* GaTi4Sc2CaAs2N4(20-3) [C2]: ML-r2SCAN E_vac − EF 3.38 eV